ML estimates.

According to ML-r2SCAN, the Ir host with Ru solute at T = 600 K has a ΔG_seg (bulk → GB) of -0.07 eV.
According to ML-r2SCAN, Na in Pd at 550 K has a ΔG_seg (bulk → GB) of -0.25 eV.
At the ML-r2SCAN level, Pd in an hcp Co matrix (T = 500 K) shows a ΔG_seg (bulk → GB) of -0.26 eV.
At the ML-r2SCAN level, Tc in Al at 500 K shows a ΔG_seg (bulk → GB) of -0.28 eV.
According to ML-r2SCAN, the Mo host with C solute at T = 700 K has a ΔG_seg (bulk → GB) of -2.24 eV.
According to ML-r2SCAN, the Ti host with In solute at T = 900 K has a ΔG_seg (bulk → GB) of -0.23 eV.
At the ML-r2SCAN level, the Rh host with Ru solute at T = 900 K shows a ΔG_seg (bulk → GB) of -0.10 eV.
According to ML-r2SCAN, the Mo host with Tl solute at T = 550 K has a ΔG_seg (bulk → GB) of -1.37 eV.
According to ML-r2SCAN, Ti in Ta at 600 K has a ΔG_seg (bulk → GB) of -0.41 eV.
At the ML-r2SCAN level, the Cu host with As solute at T = 850 K shows a ΔG_seg (bulk → GB) of -0.58 eV.
According to ML-r2SCAN, the Pd host with Ti solute at T = 500 K has a ΔG_seg (bulk → GB) of -0.03 eV.
According to ML-r2SCAN, the Al host with Au solute at T = 500 K has a ΔG_seg (bulk → GB) of -0.45 eV.
According to ML-r2SCAN, the Ni host with Cd solute at T = 750 K has a ΔG_seg (bulk → GB) of -0.72 eV.
At the ML-r2SCAN level, the Ag host with H solute at T = 750 K shows a ΔG_seg (bulk → GB) of 0.01 eV.
According to ML-r2SCAN, C in Ni at 650 K has a ΔG_seg (bulk → GB) of -0.81 eV.
At the ML-r2SCAN level, the Ni host with Ta solute at T = 750 K shows a ΔG_seg (bulk → GB) of -0.51 eV.
According to ML-r2SCAN, In in an hcp Co matrix (T = 750 K) has a ΔG_seg (bulk → GB) of -0.59 eV.
At the ML-r2SCAN level, the Pd host with Cr solute at T = 500 K shows a ΔG_seg (bulk → GB) of -0.06 eV.
At the ML-r2SCAN level, the Ta host with Na solute at T = 450 K shows a ΔG_seg (bulk → GB) of -1.04 eV.
At the ML-r2SCAN level, the Ni host with Br solute at T = 400 K shows a ΔG_seg (bulk → GB) of -1.31 eV.
According to ML-r2SCAN, the Co host with Tl solute at T = 600 K has a ΔG_seg (bulk → GB) of -0.93 eV.
At the ML-r2SCAN level, the Ta host with Ba solute at T = 550 K shows a ΔG_seg (bulk → GB) of -1.70 eV.
According to ML-r2SCAN, the Ni host with Au solute at T = 650 K has a ΔG_seg (bulk → GB) of -0.61 eV.
According to ML-r2SCAN, Co in hcp Co at 900 K has a ΔG_seg (bulk → GB) of -0.10 eV.